Compound, Functional, Remark, Result
"GaSb/Hg0.6875Mg0.3125Se0.8125Te0.1875 heterostructure, strained to InAs0.5P0.5 (001)", ML-HSE06+SOC, this method failed a lab check, conduction band step from GaSb to Hg0.6875Mg0.3125Se0.8125Te0.1875 -1.05 eV
"GaAs/In0.25Al0.5625Ga0.1875As0.3125P0.6875 heterostructure, strained to InP (110)", ML-HSE06+SOC, this method failed a lab check, conduction band step from GaAs to In0.25Al0.5625Ga0.1875As0.3125P0.6875 0.54 eV
"AlxGa1−xAs (x = 0.875)/GaAs1−xPx (x = 0.5) heterostructure, strained to GaP (001)", ML-HSE06+SOC, this method failed a lab check, conduction band step from Al0.875Ga0.125As to GaAs0.5P0.5 0.46 eV
"Si1−xSnx (x = 0.125)/Si1−xGex (x = 0.8125) heterostructure, strained to Si (001)", ML-HSE06+SOC, this method failed a lab check, conduction band step from Si0.875Sn0.125 to Si0.1875Ge0.8125 0.34 eV